Rough figures, taken from calculations and perturbed at random.

For monolayer α-In2Se3 (octahedral In down) on Pd(111) (remark: the sheet didn't stay whole), the approximate r²SCAN+rVV10 unrelaxed separation energy per unit area is about 2.02 J m⁻².
For crystalline PtRu on amorphous HfO2 with 4.5 O/nm² between them (remark: a learned potential made the glass), approximate r2SCAN gives the unrelaxed interfacial separation energy per unit area as 1.36 J m⁻².
For monolayer ZrNCl on W(100), the unrelaxed separation energy per unit area expected from approximate r²SCAN+rVV10 is 1.60 J m⁻².
In approximate r²SCAN+rVV10, the unrelaxed separation energy per unit area associated with 1L-MoTe2 contacted by W (110) is about 1.47 J m⁻².
